Learned estimates of DFT results for real and hypothetical materials.

According to ML-r2SCAN+rVV10, C14H18N4O12Zn [P-1] has a hole mass of 8.3 m_e.
At the ML-r2SCAN with HSE06 band edges level, ScAg4 on c-BN(001) (remark: this method failed a lab check) shows an electron barrier of 3.06 eV.
At the ML-r2SCAN level, amorphous Mo74Y18Pb8 (remark: a learned potential made the glass; the modulus is about 15% above a fully relaxed glass's) shows a Young's modulus of 94 GPa.
At the ML-r2SCAN level, BrGeNd₃Se₈Si [No. 164] (remark: without LO-TO splitting) shows a top optical phonon of 436 cm⁻¹.
According to ML-r2SCAN+rVV10 with HSE06 band edges, R3c LiTaO3(11-20) on I4/mmm Sr2ZnN2(001), fit 2 has a valence offset (film less substrate) of -4.32 eV.
According to ML-r2SCAN, CuF₂O₂Sr₂ [No. 139] has an energy of formation of -2.89 eV per atom.
According to ML-r2SCAN, BeSe₃Zn₂ [No. 155] has a shear modulus of 32.6 GPa.
At the ML-r2SCAN level, the interchange of one Ba atom and one Sn atom in Ba₁₂Bi₃KO₁₆Sn₄ [No. 35] (charge: 0) shows an energy to exchange two nearby atoms of 2.95 eV.